# Surrogate-model predictions for real and hypothetical materials (not calculations)

Calculations on Ca5Tl5Fe2Pd3 (space group P-62m) with ML-r2SCAN meta-GGA yield a Debye temperature of 199 K.
With ML-r²SCAN+rVV10, we obtain for AgHf<sub>6</sub>Sb<sub>3</sub>Se<sub>6</sub> (space group #139) a Debye temperature of 260 K.
With ML-r2SCAN meta-GGA, we obtain for Ba<sub>3</sub>Ge<sub>4</sub>Ru<sub>4</sub> (space group #217) a Debye temperature of 285 K.
Calculations on Al<sub>4</sub>CuSc<sub>5</sub> (space group #123) with ML-r2SCAN meta-GGA yield a Debye temperature of 441 K.
Calculations on Al<sub>3</sub>CaZn<sub>2</sub> (space group #191) with ML-r2SCAN meta-GGA yield a Debye temperature of 384 K.
With ML-r2SCAN meta-GGA, we obtain for La<sub>2</sub>NNiP (space group #11) a Debye temperature of 331 K.
Calculations on ScOMn4 (space group F-43m) with ML-r2SCAN meta-GGA yield a Debye temperature of 480 K.
With ML-r2SCAN meta-GGA, we obtain for AlPt<sub>3</sub>Y<sub>2</sub> (space group #194) a Debye temperature of 285 K.
With ML-r2SCAN meta-GGA, we obtain for Al<sub>5</sub>Co<sub>6</sub>Tb (space group #65) a Debye temperature of 527 K.
Calculations on H<sub>4</sub>PtSr<sub>2</sub> (space group #136) with ML-r2SCAN meta-GGA yield a Debye temperature of 280 K.
With ML-r²SCAN+rVV10, we obtain for Ga<sub>2</sub>S<sub>3</sub>SeTb<sub>2</sub> (space group #156) a Debye temperature of 260 K.
With ML-r2SCAN meta-GGA, we obtain for Ga4Ni5Rh6O20 (space group P3m1) a Debye temperature of 512 K.